Ti5O4N4 [Pmn2_1, #31], (110) surface
functional: ML-r2SCAN
E_surf: 1.0 J m⁻²

Hf3ReN6 [Cmc2_1, #36], neutral N vacancy, N-rich
functional: ML-r2SCAN
formation enthalpy: 1.6 eV

Pb-terminated PbTiO3(100)–Sr(111) interface
functional: ML-r2SCAN+rVV10 with HSE06 band edges
n-type SBH: 0.5 eV

amorphous Ge19Si22As9Se50
functional: ML-r2SCAN+D3
remark: a learned potential made the glass
formation energy E_f: -0.2 eV per atom

Sr2ZnTeS5 [Cmc2_1, #36], H interstitial defect, in the growth that favours it most
functional: ML-r2SCAN with HSE06 band edges
remark: further charges may be stable
energy of defect formation with the Fermi level at the gap centre: 0.9 eV

SnS2(0001) [P-3m1] deposited on La2SiO5(010) [P2_1/c]
functional: ML-r2SCAN+rVV10 with HSE06 band edges
valence-band edge of SnS2 above that of La2SiO5: -0.3 eV

amorphous Al72Lu20Hf8 oxide
functional: ML-r2SCAN+rVV10
remark: a learned potential made the glass
Young's modulus (Y): 141 GPa

amorphous Si0.39Mg0.31Sr0.25Ta0.05O0.93N0.36
functional: ML-r2SCAN
remark: a learned potential made the glass
formation energy E_f: -2.5 eV per atom

Zn4SiSnGe2P8 [C2/c, #15], Sn vacancy migration, ion charge: 2, path: the easiest
functional: ML-HSE06 on a learned potential's paths
migration energy ΔEm: 1.7 eV

Sr3Al8SnTe16 [C2, #5]
functional: ML-r2SCAN
shear modulus: 14 GPa

Sr4CuRhW2O14 [P-1, #2]
functional: ML-HSE06
optical permittivity ε_opt: 6.0

Ti8Ca5 [R-3m, #166], (01-12) surface
functional: ML-r2SCAN
r2SCAN-calculated hydrogen adsorption energy ΔE_H: -1.1 eV